ML-DFT-r2SCAN gives Sr2GdTaO6 (space group P21/c) an εs of 29.9. ML-DFT-r2SCAN predicts that a Re gate electrode on a-SiO₂ (remark: a learned potential made the glass) has a work of adhesion Wad for rigid separation of 1.35 J m-2.